Surrogate-model predictions

compound & symmetry & case & method & remark & result \\
\hline
hafnium zirconate & Pc & rhenium–zinc complex (Re$_\text{Zr}$–Zn$_\text{Hf}$), long-range-ordered alloy & surrogate hybrid DFT (HSE06) & shallow levels aren't counted & (2−/−) level relative to the valence band maximum 3.96 eV \\
zinc-blende SiGe & - & antimony–cobalt complex (Sb$_\text{Si}$–Co$_\text{i}$), long-range-ordered alloy & ML-predicted hybrid DFT (HSE06) & - & pairing energy (> 0 is attractive) for (Sb$_\text{Si}$–Co$_\text{i}$)$^{0}$ formed from Sb$_\text{Si}^{+}$ + Co$_\text{i}^{0}$ + e⁻ 0.19 eV \\
zinc-blende gallium monophosphide & F$\bar{4}$3m & interstitial manganese diffusion, net charge 0 & ML-estimated hybrid DFT (HSE06) & - & migration barrier 0.49 eV \\
sinoite (disilicon dinitride oxide) & - & yttrium–zirconium complex (Y$_\text{Si}$–Zr$_\text{Si}$) & surrogate hybrid DFT (HSE06) & shallow levels aren't counted & (0/+) level relative to the valence band maximum 0.67 eV \\
indium gallium zinc oxide & P2/m & silicon–zirconium complex (Si$_\text{O}$–Zr$_\text{In}$), long-range-ordered alloy & ML-hybrid DFT (HSE06) & - & pairing energy (> 0 is attractive) for Fermi energy at the valence band edge -1.38 eV \\
monoclinic hafnium(IV) oxide & - & bromine–vacancy complex (Br$_\text{O}$–V$_\text{Hf}$) & ML-hybrid DFT (HSE06) & - & pairing energy (> 0 is attractive) for (Br$_\text{O}$–V$_\text{Hf}$)$^{-}$ formed from Br$_\text{O}^{+}$ + V$_\text{Hf}^{2-}$ 3.97 eV \\
sapphire (aluminum(III) oxide) & - & iron–zinc complex (Fe$_\text{Al}$–Zn$_\text{Al}$) & ML-predicted hybrid DFT (HSE06) & - & pairing energy (> 0 is attractive) for Fermi energy at the conduction band edge -0.78 eV \\
4H-carborundum & - & phosphorus–cobalt complex (P$_\text{Si}$–Co$_\text{i}$) & estimated hybrid DFT (HSE06) & shallow levels aren't counted & (0/+) level relative to the valence band maximum 2.42 eV \\
monoclinic zirconium(IV) oxide & - & cobalt–potassium complex (Co$_\text{i}$–K$_\text{i}$) & ML-estimated hybrid DFT (HSE06) & - & pairing energy (> 0 is attractive) for neutral pair from neutral constituents 0.73 eV \\
wurtzite gallium mononitride & P6$_3$mc & molybdenum–copper complex (Mo$_\text{Ga}$–Cu$_\text{i}$) & ML-predicted hybrid DFT (HSE06) & - & pairing energy (> 0 is attractive) for (Mo$_\text{Ga}$–Cu$_\text{i}$)$^{4+}$ formed from Mo$_\text{Ga}^{3+}$ + Cu$_\text{i}^{+}$ -1.08 eV \\
zinc-blende boron nitride & F$\bar{4}$3m & diffusion of boron-site yttrium via boron vacancies, triply negative & ML-estimated hybrid DFT (HSE06) & - & migration barrier 3.77 eV \\
diamond cubic Si & Fd-3m & Ag on Si's site next to interstitial Fe & ML-predicted hybrid DFT (HSE06) & shallow levels aren't counted & acceptor ionization energy (−/0) 0.71 eV \\
zinc-blende GaAs & F-43m & Zn on Ga's site next to interstitial Cl & estimated hybrid DFT (HSE06) & shallow levels aren't counted & acceptor ionization energy (−/0) 1.08 eV \\
bixbyite In2O3 & Ia-3 & P on O's site next to a vacancy of In & estimated hybrid DFT (HSE06) & - & pairing energy (> 0 is attractive) for Fermi level at the host's own trapped hole's level 4.15 eV \\
rhombohedral perovskite lanthanum aluminium oxide & - & vacancy–carbon complex (V$_\text{O}$–C$_\text{i}$) & ML-hybrid DFT (HSE06) & shallow levels aren't counted & (0/+) level relative to the valence band maximum 3.46 eV \\
hafnium(IV) silicate & I4$_1$/amd & niobium–phosphorus complex (Nb$_\text{Si}$–P$_\text{Si}$) & ML-estimated hybrid DFT (HSE06) & - & pairing energy (> 0 is attractive) for (Nb$_\text{Si}$–P$_\text{Si}$)$^{2+}$ formed from Nb$_\text{Si}^{+}$ + P$_\text{Si}^{+}$ -0.22 eV \\
2H-tungsten(IV) selenide & - & tin–titanium complex (Sn$_\text{W}$–Ti$_\text{W}$) & ML-predicted hybrid DFT (HSE06) & - & pairing energy (> 0 is attractive) for neutral pair from neutral constituents 0.07 eV \\
diamond-cubic germanium & Fd$\bar{3}$m & bismuth–nickel complex (Bi$_\text{Ge}$–Ni$_\text{i}$) & surrogate hybrid DFT (HSE06) & - & pairing energy (> 0 is attractive) for (Bi$_\text{Ge}$–Ni$_\text{i}$)$^{+}$ formed from Bi$_\text{Ge}^{+}$ + Ni$_\text{i}^{0}$ -0.1 eV \\
rhombohedral lithium metatantalate & R3c & interstitial calcium diffusion, doubly positive & surrogate DFT (r2SCAN) & - & migration barrier 2 eV \\
rutile titanium(IV) oxide & P4$_2$/mnm & interstitial palladium diffusion, net charge 0 & ML-estimated DFT (r2SCAN) & - & migration barrier 0.71 eV \\
rutile germanium(IV) oxide & - & pair made of beryllium in an interstitial position and vanadium in an interstitial position & ML-estimated hybrid DFT (HSE06) & - & pairing energy (> 0 is attractive) for neutral pair from neutral constituents 1.39 eV \\
carbon & Fd$\bar{3}$m & phosphorus–beryllium complex (P$_\text{C}$–Be$_\text{i}$) & estimated hybrid DFT (HSE06) & - & pairing energy (> 0 is attractive) for (P$_\text{C}$–Be$_\text{i}$)$^{2+}$ formed from P$_\text{C}^{+}$ + Be$_\text{i}^{+}$ -1.29 eV \\
wurtzite aluminium nitride & P6$_3$mc & niobium–scandium complex (Nb$_\text{Al}$–Sc$_\text{Al}$) & estimated hybrid DFT (HSE06) & shallow levels aren't counted & (0/+) level relative to the valence band maximum 3.76 eV \\
CuAu-type InGaAs$_2$ & - & copper–tungsten complex (Cu$_\text{In}$–W$_\text{Ga}$), long-range-ordered alloy & estimated hybrid DFT (HSE06) & - & pairing energy (> 0 is attractive) for (Cu$_\text{In}$–W$_\text{Ga}$)$^{-}$ formed from Cu$_\text{In}^{2-}$ + W$_\text{Ga}^{+}$ 0.57 eV \\
α-quartz silicon(IV) oxide & - & potassium–oxygen complex (K$_\text{Si}$–O$_\text{Si}$) & surrogate hybrid DFT (HSE06) & - & pairing energy (> 0 is attractive) for (K$_\text{Si}$–O$_\text{Si}$)$^{3-}$ formed from K$_\text{Si}^{3-}$ + O$_\text{Si}^{0}$ 2.39 eV \\
beta-gallium sesquioxide & C2/m & oxygen–vacancy complex (O$_\text{Ga}$–V$_\text{O}$) & surrogate hybrid DFT (HSE06) & - & pairing energy (> 0 is attractive) for (O$_\text{Ga}$–V$_\text{O}$)$^{3+}$ formed from O$_\text{Ga}^{+}$ + V$_\text{O}^{2+}$ 0.71 eV \\
zinc-blende ZnSe & F$\bar{4}$3m & vacancy–fluorine complex (V$_\text{Zn}$–F$_\text{i}$) & ML-predicted hybrid DFT (HSE06) & - & pairing energy (> 0 is attractive) for Fermi energy at the valence band edge 1.11 eV \\
rock-salt magnesium monoxide & Fm$\bar{3}$m & diffusion of magnesium-site boron via magnesium vacancies, singly negative & ML-DFT (r2SCAN) & - & migration barrier 2.25 eV \\
MoS2 & P63/mmc & vanadium migration by the interstitial mechanism, bulk 2H, charge +1 & estimated DFT (r2SCAN) & - & migration barrier 1.06 eV \\
beta-Si3N4 & P63/m & Na on Si's site next to interstitial Na & ML-predicted hybrid DFT (HSE06) & shallow levels aren't counted & donor ionization energy (0/+) 5.37 eV \\
zinc-blende AlAs & F-43m & Zn on Al's site next to interstitial Be & surrogate hybrid DFT (HSE06) & - & pairing energy (> 0 is attractive) for Fermi energy at the valence band edge 1.13 eV \\
C-type yttrium sesquioxide & - & lithium–nickel complex (Li$_\text{Y}$–Ni$_\text{i}$) & surrogate hybrid DFT (HSE06) & shallow levels aren't counted & (+/2+) level's depth below the conduction band minimum 5.1 eV \\